Surrogate-model predictions

crystal  functional  work of separation W_sep [J/m^2]
Im-3m V(110) on Im-3m Cs(100)  estimated r²SCAN+rVV10  0.7
zircon-type ZrSiO4 (110)/trigonal Se (10-10)  estimated r²SCAN+rVV10  0.21